crystal & space group & functional & result \\
\hline
GeNNi$_2$Sc & Cmcm & ML-r²SCAN & hyperbolic spectral bandwidth Δ(ħω) 0.000 eV \\
Cl$_2$MnO$_{14}$S$_2$Sc$_2$ & P$\bar{1}$ & ML-HSE06 & birefringence 0.163 \\
barium indium oxide (BaIn$_2$O$_4$) & P6$_3$ & ML-DD-r2SCANH with spin-orbit coupling & E$_g$^dir − E$_g$ (DD-r2SCANH) 0.016 eV \\
Co-Zr compound Co$_5$Zr$_3$ & I$\bar{4}$m2 & ML-r²SCAN & dip reflectivity R$_{dip}$ 52.7 % \\